Estimated by a model fitted to DFT

{"compound": "CuAu-I ordered InGaAs2", "space_group": "P-4m2", "system": "Te in place of one As atom next to Zn in place of one In atom, an ordered alloy", "method": "ML-predicted HSE06", "pair binding energy (Te_As(+1) + Zn_In(-1) → Te_As–Zn_In(0)) [eV]": 0.43}